Output of a DFT surrogate for known or invented materials (not simulated directly):

We ran ML-r2SCAN+rVV10 on 1L WSe₂ supported on HfSiS and found that its unrelaxed work of separation is 0.30 J/m².
We ran ML-r2SCAN with HSE06 band edges on the point defect Al_Nb in monoclinic Sr₄AlNbO₈ [P2₁/c] (in the growth regime where the defect forms most readily) (remark: further charges may be stable) and found that its formation energy with Fermi level in mid gap is -0.50 eV.
We ran ML-r2SCAN+U on triclinic Mn₁₂O₂₉ [P1̄] and found that its electron effective mass is 12.3 m_e.
We ran ML-DFT-r2SCAN on orthorhombic Ac₈VIn₄Ag₉Se₁₅ [Cmcm] and found that its formation energy is -1.28 eV/atom.
We ran ML-r2SCAN+rVV10 with HSE06 band edges on Fm-3m MgSe(100) on P21/m V2O5(001) and found that its valence offset (film less substrate) is 2.33 eV.
We ran ML-r2SCAN+rVV10 with HSE06 band edges on a Zr₃AlN(001)/TiS₂(0001) stack (remark: this method failed a lab check) and found that its electron barrier is 0.22 eV.
When LaSmSiO5 [P-1] is calculated with ML-DFT-r2SCAN, the electron effective mass is 3.1 m_e.
When crystalline TiZrN2 on amorphous HfSiO4 with 2 O/nm² between them is calculated with ML-DFT-r2SCAN (remark: a learned potential made the glass), the unrelaxed work of separation is 2.53 J/m².
When the (010) surface of Ba2HoCoSe5 [Cmc21] (from the bulk band edges) is calculated with ML-DFT-HSE06 (remark: 4f levels left out), the ionization potential is 6.07 eV.
We ran ML-r2SCAN+rVV10 on Ni₃B(010) on Gd₂O₃(110) (remark: this method failed a lab check) and found that its work of separation is 2.19 J/m².
When a-Si₀.₈₇Al₀.₁₃OxNy (N/(N+O) = 0.5) is calculated with ML-r2SCAN+rVV10 (remark: a learned potential made the glass), the density is 2.79 g/cm³.
We ran ML-r2SCAN+rVV10 with HSE06 band edges on a Gd₃NbO₇(100)/SnO₂(100) junction (remark: 4f levels left out) and found that its valence offset (film less substrate) is 1.06 eV.
We ran ML-DFT-r2SCAN on V3Nb on amorphous HfO2 (remark: a learned potential made the glass) and found that its unrelaxed work of separation is 3.49 J/m².
We ran ML-r2SCAN+rVV10 on bilayer ZrTeSe (remark: this method failed a lab check) and found that its work of separation is 0.295 J/m².
We ran ML-r2SCAN+rVV10 on a film of CuZn(110) on rock salt-structured KCl(001) (remark: this method failed a lab check) and found that its work of separation is 0.29 J/m².
When K16ZnC7N14O2 [P-1] (temperature: 300) is calculated with ML-r2SCAN+rVV10, the mean lattice thermal conductivity with one isotope of each element at 300 K by the Boltzmann equation in r2SCAN is 0.81 W/(m K).
When triclinic Nb₆H₂₈As₄N₂O₂₀Zn₄ [P1̄] is calculated with ML-DFT-HSE06, the estimated band gap is 4.21 eV.
We ran ML-DFT-r2SCAN on a-Sr₀.₄₉Si₀.₃₈Ta₀.₁₃O₁.₅₇₅ (remark: a learned potential made the glass) and found that its estimated gap with tail states is 4.19 eV.
When Cu4AgSnGe2AsS10 [P21/c] is calculated with ML-r2SCAN and r2SCAN+rVV10, the static dielectric constant is 12.2.
When orthorhombic Sc₃PdGa₂AlGe₂ [Amm2] is calculated with ML-DFT-r2SCAN, the shear modulus is 57 GPa.
When orthorhombic ScPdPtAg [Pmmm] is calculated with ML-DFT-r2SCAN, the shear modulus is 66 GPa.
We ran ML-DFT-r2SCAN on Co₆₃Fe₂₅Ga₁₂ amorphous alloy (remark: a learned potential made the glass) and found that its density is 8.45 g/cm³.
We ran ML-r2SCAN+rVV10 on amorphous Si59Hf22Al19 oxide (remark: a learned potential made the glass) and found that its density is 3.80 g/cm³.
When monoclinic Cu₂ScSbO₆ [P2₁/m] is calculated with ML-r2SCAN, quasi-harmonic to first order, the mean linear thermal expansion at 300 K by r2SCAN is 6.8 10⁻⁶/K.